Ni2P2O7 (space group P21), (10-1) surface by ML-r²SCAN -> γ_surf 0.68 J m⁻²
P42/mnm TiO2(100) on I4/mmm Na2HgO2(001) by ML-r²SCAN+rVV10 (remark: this method failed a lab check) -> W_sep 0.33 J m⁻²
ML GeSe on a PdBi2 electrode by ML-r²SCAN+rVV10 -> rigid work of separation 0.45 J m⁻²
Ga17H17S2 (space group P-1) by ML-r²SCAN+rVV10 -> mh 1.52 m_0
glassy Al2O3-SiO2-MgO (23.3 mol% SiO2 and 10 mol% MgO, balance Al2O3) by ML-r²SCAN with HSE06's shift (remark: a learned potential made the glass; this method failed a lab check) -> estimated optical gap E_opt from Tauc extrapolation 5.65 eV
MgZnS2 (magnesium zinc sulfide) (space group Pna21), (100) slab by ML-r²SCAN -> γ_surf 0.54 J m⁻²
V4ZnAlN2 (space group P-6m2), (11-22) surface by ML-r²SCAN -> γ_surf 2.00 J m⁻²
NaPbB5O9 (space group P21/c), C on O's site by ML-HSE06 (remark: further charges may be stable) -> transition level ε(+/0) measured from the VBM 2.46 eV